Sn$_{2}$AlMnRaCl$_{10}$ (#2) / ML-r2SCAN+rVV10 / highest zone-centre LO frequency: 462 cm-1